formula, symmetry, method, estimated energy band gap [eV]
Na₂Sc₁₂Te₆Au₂SO, #156, ML-DFT-HSE06, 0.0
CaB₂H₈, #5, ML-DFT-HSE06, 6.1
La₁₈PdAu₇N₃O₅, #160, ML-DFT-HSE06, 0.0
Cs₁₁Ta₄V₆CdO₂₀F₂₃, #121, an ML model of an optimally tuned hybrid with r2SCAN's spin-orbit coupling, 5.8
Cu₂Ag₆PdCl₁₄, #81, ML-DFT-HSE06, 0.7
BaHfTe₂, #59, ML-DFT-HSE06, 0.0
P₁₇H₁₄CuN₅Pt, #2, ML-DFT-HSE06, 1.9
SrNi₂Ge₂Se₇, #121, ML-DFT-HSE06, 1.9
Eu₃Ga₆Se₂S₆O₄, #66, ML-DFT-HSE06, 2.0
LiZnCl3, C2/m, ML-DFT-HSE06, 6.0
TlAg3ZrTe4, P-43m, ML-DFT-HSE06, 2.2
CsFe2Cl8, P63/m, ML-DFT-HSE06, 0.0
LaY₇In₈Se₂₀, #12, ML-DFT-HSE06, 1.1
Sr₄AlTi₂NbO₁₂, #139, ML-evGW0, 4.0
Sr₂H₃Br, #164, ML-DFT-HSE06, 3.0
Ba6Zn3Fe2Ge9, Pm, ML-DFT-HSE06, 0.0
Na₂MgBi₄O₈, #10, ML-DFT-HSE06, 2.4
Ge₃TeSe₂, #156, ML-DFT-HSE06, 0.8
CsRb₄Cu₃Te₂S₁₁, #157, ML-DFT-HSE06, 2.0
Mn3PdS6, Pm, ML-DFT-HSE06, 0.0
C₁₀H₁₁AuIN₃, #4, ML-DFT-HSE06, 3.5
Pb₇BiTe₈, #225, ML-DFT-HSE06, 0.0
Zr₂Nb₃Ga₁₀Si₂Te₃, #25, ML-DFT-HSE06, 0.0
BaAl₄O₇, #15, ML-DFT-HSE06, 5.4